BaSbF7 (space group P-1), T/K = 300 | ML-r²SCAN | median speed (heat carriers) 1.7 km/s
Ca2PoF2 (space group I4/mmm), T/K = 300 | ML-r²SCAN | median speed (heat carriers) 2.2 km/s